Read every value below as a machine-learned estimate of what the stated method would give, not as a calculation or measurement. Some random noise has been added.

The surrogate DFT-HSE06 value of the binding energy for neutral pair from neutral constituents (energy cost of separating the pair) for a complex of Ge-site Au and Si-site Ba (AuGe–BaSi) in zinc blende SiGe (alloy with ordered site occupancy) is 1.4 eV.
The entry for Na on Si's site next to interstitial Ag in diamond cubic Si (Fd-3m) records the surrogate DFT-HSE06 E_bind (positive if bound) for neutral pair from neutral constituents as 2.5 eV.
With exchange and correlation described by surrogate DFT-r2SCAN, the impurity-modified work of separation for Cd(0001) on LiTaO3(11-20) (lithium niobate structure) with 3.7e14 atoms/cm² of N between them (remark: not checked against measurements) is 0.41 J/m2.
Density functional theory with surrogate DFT-HSE06 puts the binding energy of the added interstitial for the Co interstitial added to the InV cluster in germanium (Ge) (remark: all defects neutral) at 2.68 eV.
Question: For an interface holding H at a dose of 1.1e15 cm^-2 between Au(111) and Si-ended La2SiO5(010) (X1 oxyorthosilicate structure) (remark: this method failed a lab check: a work of adhesion's change between two substrates), what is the relaxed separation energy per unit area in surrogate r2SCAN+rVV10? Answer: 0.5 J/m2.
Property: complex binding energy (neutral pair from neutral constituents, positive means attraction); system: the Ni-Li pair (Niᵢ–Li(Si)) in Si (elemental silicon); surrogate DFT-HSE06 value: 2.7 eV.
Method: surrogate r2SCAN+rVV10; property: relaxed work of separation (cost per unit area of detaching the film, with the impurity on the more favourable face); structure: a film of Au(001) on HfO2(-111) (baddeleyite structure) with 6.9e14 atoms/cm² of C at the interface (remark: this method failed a lab check: a work of adhesion's change between two substrates); value: 0.7 J/m2.
Method: surrogate DFT-HSE06; property: E_bind (energy cost of separating the pair) for neutral defects; structure: substitutional In on the La site neighboring substitutional S on the O site (InLa–SO) in hexagonal La₂O₃; value: 0.6 eV.
This section concerns the F_As-Ca_Al complex in zinc-blende AlAs, whose binding energy (positive if they attract) (between neutral defects) in surrogate DFT-HSE06 is 2.70 eV.
Evaluating the relaxed separation energy per unit area for MgAl2O4(001) (spinel structure) coated with Ta(110), with H at a dose of 1.2e15 cm^-2 at the boundary (remark: not checked against measurements) with surrogate DFT-r2SCAN gives 0.1 J/m2.
For the Al(001)/TaSi2(11-21) (C40 structure) boundary decorated with B at a coverage of 1/3 ML (remark: this method has passed no lab check, and failed one on pairs that react), the work of adhesion (energy per area to part the interface into relaxed surfaces, leaving the impurity where the energy is lower) at the surrogate r2SCAN+rVV10 level of theory is 2.3 J/m2.
The surrogate DFT-r2SCAN number for the energy of segregation (dopant at the optimal interface site minus dopant in the semiconductor) of Ga occupying one Si site at the buried interface of a-Y0.8Al0.2O1.5-covered Si(001) (remark: an idealized interface; a learned potential made the glass) is 0.22 eV.
The table lists the surrogate DFT-HSE06 complex binding energy (isolated defects minus complex) for neutral pair from neutral constituents for a magnesium atom occupying a boron lattice site next to a tellurium atom occupying an arsenic lattice site (MgB–TeAs) in zinc-blende BAs as about 1.9 eV.
With exchange and correlation described by surrogate DFT-r2SCAN, the segregation energy per atom (most stable interface position minus a position inside the semiconductor) for the Au interstitial at the junction of HfN and Si(111) (remark: an idealized interface) is -2.2 eV.
The segregation energy (minimum dopant energy over interface sites minus its energy within the semiconductor) that surrogate DFT-r2SCAN assigns to the HfSi/SiGe(110) heterointerface hosting Al occupying one Si site (remark: an idealized interface) is -0.4 eV.
